Surrogate-model predictions

With ML-estimated r²SCAN+rVV10, we obtain for CoPt(001) (P4/mmm) on Ba2Nb5O9(001) (P4/mmm) a work of separation W_sep of 1.95 J/m2.
Calculations on Fm-3m Ni(100) on Ibam Ti6Ge5(010) with ML-estimated r²SCAN+rVV10 yield a work of separation W_sep of 4.02 J/m2.
Calculations on FeNi(101) (P4/mmm) on LuRh2(111) (Fd-3m) with ML-estimated r²SCAN+rVV10 yield a work of separation W_sep of 4.36 J/m2.
Calculations on Fddd TiGe2(010) on I4/mcm Ta2Si(112) with ML-estimated r²SCAN+rVV10 yield a work of separation W_sep of 3.91 J/m2.
Calculations on MnPd(001) (P4/mmm) on YScO3(100) (Pnma) with ML-estimated r²SCAN+rVV10 (remark: this method failed a lab check: work of separation) yield a work of separation W_sep of 1.75 J/m2.
Calculations on PtS(112) (P4_2/mmc) on C(111) (Fd-3m) with ML-estimated r²SCAN+rVV10 yield a work of separation W_sep of 3.02 J/m2.
With ML-estimated r²SCAN+rVV10, we obtain for the Ba(110)/NiSi2(110) interface (remark: this method has passed no lab check, and failed one on pairs that react) a work of separation W_sep of 1.93 J/m2.
With ML-estimated r²SCAN+rVV10, we obtain for Nb3Sn(110) (Pm-3n) on Au(111) (Fm-3m) a work of separation W_sep of 4.17 J/m2.
With ML-estimated r²SCAN+rVV10, we obtain for LaNi2(111) (Fd-3m) on HfGe2(010) (Cmcm) a work of separation W_sep of 2.72 J/m2.
With ML-estimated r²SCAN+rVV10, we obtain for TaSe3(10-2) (P2_1/m) on BeTe(110) (F-43m) (remark: this method failed a lab check: work of separation) a work of separation W_sep of 0.18 J/m2.
Calculations on the V(110)/BaO(110) interface with ML-estimated r²SCAN+rVV10 (remark: this method failed a lab check: a work of adhesion's change between two substrates) yield a work of separation W_sep of 1.84 J/m2.
With ML-estimated r²SCAN+rVV10, we obtain for Fm-3m Pb(100) on R-3m MgCN2(01-12) (remark: this method failed a lab check: work of separation) a work of separation W_sep of 0.34 J/m2.
With ML-estimated r²SCAN+rVV10, we obtain for Cu(111) (Fm-3m) on Co2AlSi2(01-11) (P-3m1) a work of separation W_sep of 2.89 J/m2.
With ML-estimated r²SCAN+rVV10, we obtain for the Al3Sc(111)/Ti-terminated Ti3AlC2(0001) interface (remark: this method has passed no lab check, and failed one on pairs that react) a work of separation W_sep of 3.59 J/m2.
With ML-estimated r²SCAN+rVV10, we obtain for Ni2Si(101) (Pnma) on Ru(0001) (P6_3/mmc) a work of separation W_sep of 4.64 J/m2.
With ML-estimated r²SCAN+rVV10, we obtain for WC(10-10) (P-6m2) on Ta3Al2C(100) (P4_132) a work of separation W_sep of 4.2 J/m2.